Within ML-HSE06 + spin-orbit coupling, the In0.375Al0.625As0.5625P0.4375/aluminum arsenide interface (substrate: In0.3125Ga0.6875As0.9375P0.0625(001)) (remark: this method failed a lab check) is found to have a hole barrier from the first layer into the second of -0.01 eV.
The (11-20) surface of YRhF6 (space group R-3) (from the bulk band edges) was studied in ML-DFT-r2SCAN, where its ionization energy equals 7.55 eV.
Within ML-DFT-r2SCAN, Sc2In4O9 (space group P-3c1, #165) is found to have a shear modulus of 73 GPa.
Within ML-DFT-r2SCAN, Y4AsP2S (space group P2/m, #10) is found to have a bulk modulus of 90 GPa.
Within ML-DFT-r2SCAN, Sr10Pt7Ge3 (space group P6_3/mcm, #193) is found to have a plasma frequency of 1.72 eV.
the PdCoO2/Ga2AsSb (110) interface was studied in ML-DFT-r2SCAN, where its interface energy equals -1.79 J/m².
The Ge vacancy (VGe) in Na2SrGeS4 (space group Fmm2, #42) was studied in ML-r²SCAN with HSE06 band edges (remark: further charges may be stable), where its transition level above valence band (0/-1) equals 2.38 eV.
Within ML-DFT-r2SCAN, Ti6NbNi5 (space group Cmmm) is found to have a mean linear thermal expansion at 300 K of 9.7 ppm/K.
RbLiMnCl6 (space group C2, #5) was studied in ML-DFT-HSE06, where its predicted band gap equals 2.03 eV.
Within ML-r²SCAN with HSE06 band edges, YIr2 on diamond(110) (remark: this method failed a lab check) is found to have an electron barrier of 4.12 eV.
Within ML-DFT-r2SCAN, Ti6In2Ga7Fe3Au (space group I4_1/amd, #141) is found to have a predicted band gap of 0.00 eV.
Cs7Fr2Ag3As2Br6 (space group R-3m, #166) was studied in ML-DFT-HSE06, where its predicted band gap equals 2.11 eV.
Within ML-r²SCAN+rVV10, the N_I–I_N double antisite in C14Sc12MnN5I8 (space group Aea2, #41) (charge: 0) is found to have an energy to exchange two nearby atoms of 3.20 eV.
Mg vacancy (V_{Mg}) diffusion in ZnMgTe2 (space group Pmc2_1, #26) (ion charge: 2, path: the easiest) was studied in ML-r²SCAN on a learned potential's paths, where its migration barrier equals 0.83 eV.
Within ML-DFT-HSE06, Mg3V2O8 (space group R-3m) is found to have a predicted band gap of 5.02 eV.
the HfNi2Si2/cadmium telluride (001) interface was studied in ML-DFT-r2SCAN, where its interface energy equals 1.09 J/m².
Within ML-DFT-r2SCAN, KCOF2 (space group Pnma) is found to have a shear modulus of 9.1 GPa.
the In3Si2 (10-10) surface (space group P-3m1, #164) was studied in ML-DFT (LDA), where its surface energy equals 0.66 J/m².
Within ML-DFT-r2SCAN, a Ta3In gate electrode on zirconia (remark: a learned potential made the glass) is found to have a unrelaxed work of separation of 1.58 J/m².
Within ML-DFT-r2SCAN, K3ZnOs2O9 (space group P6_3/mmc, #194) is found to have a predicted band gap of 0.00 eV.
Li3As11 (space group Cm, #8) (for T = 300 K) was studied in ML-r²SCAN+rVV10, where its isotopically pure lattice thermal conductivity equals 1.50 W/(m K).
RbCdAs (space group P4/nmm, #129) was studied in ML-r²SCAN+rVV10, where its predicted band gap equals 0.41 eV.
Y2ZnF8 (space group P2_1/c, #14) was studied in ML-DFT-r2SCAN, where its hole mass equals 9.5 m_e.
Ru on amorphous SiO2 was studied in ML-DFT-r2SCAN (remark: a learned potential made the glass; this method failed a lab check), where its effective work function equals 4.39 eV.
the Cu3Au12Zn (001) surface (space group P4/mmm, #123) was studied in ML-DFT-PBEsol, where its surface energy equals 1.11 J/m².
CH3O4PZn (space group R-3) was studied in ML-r²SCAN+rVV10, where its predicted band gap equals 5.39 eV.
SrZn2Te2O7 (space group P32) was studied in ML-DFT-HSE06, where its predicted band gap equals 4.48 eV.
cobalt containing dissolved niobium at 400 kelvin was studied in ML-DFT-r2SCAN, where its free energy of segregation to grain boundaries equals -0.56 eV.
Ca2MgPt2Al3 (space group Cm) was studied in ML-DFT-r2SCAN, where its shear modulus equals 38.1 GPa.
Mg2Ga2Co3O10 (space group P-1, #2) was studied in ML-r²SCAN+U and HSE06, where its electronic permittivity equals 4.86.
Within ML-DFT-r2SCAN, zirconium-molybdenum-nickel glass (61 at.% Zr, 27 at.% Mo and 12 at.% Ni) (remark: a learned potential made the glass) is found to have a formation energy of 0.05 eV/atom.
amorphous aluminum-antimony-tellurium-selenium (35 at.% Al, 20 at.% Sb, 31 at.% Te and 14 at.% Se) was studied in ML-r²SCAN+rVV10 (remark: a learned potential made the glass), where its density equals 4.78 g/cm³.